A fitted model's guesses for real and hypothetical materials (not first-principles results).

[ML-r2SCAN] Cs2Mo3O10 (space group C2/c): integrated intensity of the strongest infrared absorption band = 1874 km/mol
[ML-r2SCAN] Mg₂Hf₃O₈ (space group #15): integrated intensity of the strongest infrared absorption band = 1781 km/mol
[ML-r²SCAN+U and HSE06] K2Cr3Br2F6 (space group P21/c): integrated intensity of the strongest infrared absorption band = 560 km/mol
[ML-r²SCAN+rVV10 and r²SCAN] AgCdBeAlS₄ (space group #82): integrated intensity of the strongest infrared absorption band = 1205 km/mol
[ML-r2SCAN] Sr₃AlRhO₆ (space group #167): integrated intensity of the strongest infrared absorption band = 1557 km/mol
[ML-r²SCAN+U+rVV10 and HSE06] CsNiCl₃ (space group #194): integrated intensity of the strongest infrared absorption band = 229 km/mol
[ML-r²SCAN+rVV10 and r²SCAN] Cs₂Ag₂TiTe₄ (space group #21): integrated intensity of the strongest infrared absorption band = 186 km/mol
[ML-r2SCAN] CdP₂O₆ (space group #162): integrated intensity of the strongest infrared absorption band = 4732 km/mol
[ML-r2SCAN] KLiS (space group #129): integrated intensity of the strongest infrared absorption band = 426 km/mol
[ML-r²SCAN and HSE06] CuMgF6 (space group R-3): integrated intensity of the strongest infrared absorption band = 771 km/mol
[ML-r2SCAN] AlHfSbO₆ (space group #2): integrated intensity of the strongest infrared absorption band = 1183 km/mol
[ML-r2SCAN] Mg2Zr5O12 (space group P-1): integrated intensity of the strongest infrared absorption band = 2246 km/mol
[ML-r2SCAN] Ac2Hf2O7 (space group Fd-3m): integrated intensity of the strongest infrared absorption band = 5824 km/mol
[ML-r²SCAN+rVV10 and r²SCAN] Zn2PdSnSe4 (space group I-42m): integrated intensity of the strongest infrared absorption band = 452 km/mol
[ML-r²SCAN+U and HSE06] Mg₃B₄O₆F₆ (space group #217): integrated intensity of the strongest infrared absorption band = 6057 km/mol
[ML-r2SCAN] Hg₄InGaO₇ (space group #194): integrated intensity of the strongest infrared absorption band = 2780 km/mol